1. ScSbBr$_6$ (C2, monoclinic): ML-HSE06 estimated band gap 3.42 eV
2. NaTmF$_4$ (P3, trigonal): ML-HSE06 (remark: 4f levels left out) estimated band gap 9.83 eV
3. Ba$_2$CrO$_3$ (P-1, triclinic): ML-HSE06 estimated band gap 2.45 eV
4. TaNb$_4$Zn (P4/mmm, tetragonal): ML-HSE06 estimated band gap 0.00 eV
5. NiMgCl4 (P-1): ML-HSE06 estimated band gap 4.36 eV
6. KB$_3$Te$_5$ (P1, triclinic): ML-HSE06 estimated band gap 1.80 eV
7. GaBP6N12 (P1): ML-HSE06 estimated band gap 5.07 eV
8. BaSc$_2$TeSe$_2$S (Cmcm, orthorhombic): ML-DD-RSH-CAM with spin-orbit coupling estimated band gap 1.33 eV
9. Ag$_3$Zn$_4$NbS$_8$ (P2, monoclinic): ML-HSE06 estimated band gap 1.93 eV
10. ordered Sn$_{0.5}$Si$_{0.5}$Ga (P4/mmm, tetragonal): ML-HSE06 estimated band gap 0.00 eV
11. Ti$_3$NbTe$_6$Se$_2$ (Fmm2, orthorhombic): ML-HSE06 estimated band gap 0.00 eV
12. Ba2As3Se5S (I41md): ML-HSE06 estimated band gap 1.04 eV
13. Ga$_{23}$CrB$_8$N$_{32}$ (P1, triclinic): ML-HSE06 estimated band gap 2.51 eV
14. In$_2$AlFeSe$_6$ (C2/c, monoclinic): ML-HSE06 estimated band gap 1.34 eV
15. In$_{17}$Ga$_3$Te$_{11}$Au$_2$Se$_{35}$ (P6$_3$mc, hexagonal): ML-GW (G₀W₀@HSE06) estimated band gap 1.31 eV
16. SrRh$_2$S$_4$ (Pnma, orthorhombic): ML-HSE06 estimated band gap 1.54 eV